Machine-learning estimates, not calculations

We ran surrogate r2SCAN+rVV10 on P-6m2 NbN(10-10) on P63/mmc Ti3Al(10-10) and found that its interfacial work of separation is 4.07 J/m². We ran surrogate r2SCAN+rVV10 on Ta(110) on ZnAl2O4(001) (spinel structure) (remark: this method failed a lab check: a work of adhesion's change between two substrates) and found that its interfacial work of separation is 1.74 J/m². We ran surrogate r2SCAN+rVV10 on trigonal Si3N4 (10-10)/pyroxene-type BiGaO3 (001) and found that its interfacial work of separation is 2.56 J/m². We ran surrogate r2SCAN+rVV10 on orthorhombic TiSi (110)/cubic C (110) (remark: this method failed a lab check: work of separation) and found that its interfacial work of separation is 3.94 J/m². When Nb (110)/α-cristobalite-structured SiO2 (111) is calculated with surrogate r2SCAN+rVV10 (remark: this method failed a lab check: a work of adhesion's change between two substrates), the interfacial work of separation is 1.53 J/m². When hexagonal Re (0001)/X1-La2SiO5 (10-1) is calculated with surrogate r2SCAN+rVV10 (remark: this method failed a lab check: work of separation), the interfacial work of separation is 1.32 J/m². We ran surrogate r2SCAN+rVV10 on tetragonal Zr5Te4 (100)/tetragonal HfH2 (112) and found that its interfacial work of separation is 0.85 J/m². When trirutile MgTa2O6 (100)/cubic Ca3SnO (100) is calculated with surrogate r2SCAN+rVV10, the interfacial work of separation is 1.05 J/m². When hexagonal WN (0001)/Cu3Au-type PaIr3 (111) is calculated with surrogate r2SCAN+rVV10, the interfacial work of separation is 6.12 J/m². When cubic YPt3 (100)/orthorhombic Hf3AlN (021) is calculated with surrogate r2SCAN+rVV10, the interfacial work of separation is 5.72 J/m². When P63/mmc Cd(0001) on P6/mmm CoSn(0001) is calculated with surrogate r2SCAN+rVV10, the interfacial work of separation is 2.08 J/m². When cubic LaPb3 (100)/orthorhombic LiC (011) is calculated with surrogate r2SCAN+rVV10 (remark: this method failed a lab check: work of separation), the interfacial work of separation is 0.79 J/m². When hexagonal MoS2 (0001)/tetragonal ScVO4 (101) is calculated with surrogate r2SCAN+rVV10, the interfacial work of separation is 0.39 J/m². When tetragonal W2B (211)/β-Mo2N (100) is calculated with surrogate r2SCAN+rVV10, the interfacial work of separation is 4.33 J/m². We ran surrogate r2SCAN+rVV10 on cubic Rb2Te (111)/rhombohedral MgAl2Se4 (0001) and found that its interfacial work of separation is 0.16 J/m². When I4/mmm NbGa3(112) on P63/mmc Mg(0001) is calculated with surrogate r2SCAN+rVV10, the interfacial work of separation is 2.01 J/m².